Calculated results with some random noise added

We ran approximate HSE06 on the vacancy-Ti pair (V_Hf–Ti_Hf) in HfO2 in Pca2_1 (remark: Ti_Hf–v_Hf(-5) may not be converged; Ti_Hf–v_Hf can rearrange into a lower defect; v_Hf(-4) may not be converged; v_Hf can rearrange into a lower defect) and found that its binding energy Eb for Ti_Hf¹⁻ + V_Hf⁴⁻ -> (Ti_Hf–V_Hf)⁵⁻ (positive means attraction) is -0.27 eV. We ran approximate HSE06 on the S-S pair (S_Si–S_Si) in diamond cubic Si and found that its binding energy Eb for S_Si⁰ + S_Si⁰ -> (S_Si–S_Si)⁰ (positive means attraction) is 2.5 eV. When the H-Fe pair (H_i–Fe_Ga) in wurtzite GaN in P6_3mc is calculated with approximate HSE06, the binding energy Eb for Fe_Ga⁰ + H_i¹⁺ -> (Fe_Ga–H_i)¹⁺ (positive means attraction) is 0.04 eV. We ran approximate HSE06 on Al on Ge's site next to P on Ge's site in α-quartz GeO2 in P3121 and found that its binding energy Eb for Fermi level at the host's own trapped hole's level (positive means attraction) is -0.11 eV. When Cl on O's site next to N on O's site in alpha-Al2O3 in R-3c is calculated with approximate HSE06, the binding energy Eb for Cl_O¹⁺ + N_O⁰ -> (Cl_O–N_O)¹⁺ (positive means attraction) is 0.3 eV. When the Zn-Mg pair (Zn_In–Mg_In) in bixbyite In2O3 is calculated with approximate HSE06 (remark: the host may rearrange around Mg_In–Zn_In(+1); the host may rearrange around Zn_In(+1)), the binding energy Eb for Mg_In⁰ + Zn_In¹⁺ -> (Mg_In–Zn_In)¹⁺ (positive means attraction) is 1.66 eV. When the Sb-Sb pair (Sb_Ge–Sb_Ge) in diamond-cubic Ge in Fd-3m is calculated with approximate HSE06, the binding energy Eb for Sb_Ge¹⁺ + Sb_Ge¹⁺ -> (Sb_Ge–Sb_Ge)²⁺ (positive means attraction) is -0.31 eV. When the H-Cl pair (H_i–Cl_S) in molybdenite (MoS2) in P6_3/mmc is calculated with approximate HSE06, the binding energy Eb for Cl_S⁰ + H_i⁰ -> (Cl_S–H_i)⁰ (positive means attraction) is 0.76 eV. When the As-As pair (As_Te–As_Te) in cubic CdTe is calculated with approximate HSE06 (remark: the host may rearrange around As_Te–As_Te(0)), the binding energy Eb for neutral pair from neutral constituents (positive means attraction) is 0.65 eV. We ran approximate HSE06 on the N-N pair (N_O–N_O) in anatase TiO2 (remark: N_O–N_O(+8) has rearranged away from the named sites; N_O–N_O(+8) may not be converged; a level of N_O–N_O may be missing) and found that its binding energy Eb for N_O⁴⁺ + N_O⁴⁺ -> (N_O–N_O)⁸⁺ (positive means attraction) is 0.39 eV. We ran approximate HSE06 on Li on Zn's site next to a vacancy of Ga in InGaZnO4 in P2/m (an ordered alloy) (remark: Li_Zn–v_Ga(0) can rearrange into a lower defect; Li_Zn–v_Ga can rearrange into a lower defect; the host may rearrange around v_Ga(0); v_Ga can rearrange into a lower defect) and found that its binding energy Eb for Li_Zn⁰ + V_Ga⁰ -> (Li_Zn–V_Ga)⁰ (positive means attraction) is 1.88 eV. When Ge on Si's site next to Si on N's site in β-Si3N4 in P63/m is calculated with approximate HSE06 (remark: Ge_Si–Si_N can rearrange into a lower defect), the binding energy Eb for Ge_Si⁰ + Si_N²⁺ -> (Ge_Si–Si_N)²⁺ (positive means attraction) is 1.82 eV. We ran approximate HSE06 on the H-Mg pair (H_i–Mg_In) in zinc-blende InP and found that its binding energy Eb for EF = Ev + Eg/2 (positive means attraction) is 0.72 eV. We ran approximate HSE06 on the vacancy-C pair (V_Si–C_Si) in 3C-SiC in F-43m (remark: C_Si–v_Si can rearrange into a lower defect; v_Si can rearrange into a lower defect) and found that its binding energy Eb for C_Si⁰ + V_Si⁰ -> (C_Si–V_Si)⁰ (positive means attraction) is 0 eV. When Al on Hf's site next to Sr on Hf's site in HfZrO4 in Pc (an ordered alloy) is calculated with approximate HSE06, the binding energy Eb for EF = Ev + Eg/2 (positive means attraction) is 0.49 eV. We ran approximate HSE06 on Ge on Y's site next to N on O's site in cubic Y2O3 in Ia-3 and found that its binding energy Eb for Ge_Y¹⁺ + N_O¹⁻ -> (Ge_Y–N_O)⁰ (positive means attraction) is 0.82 eV.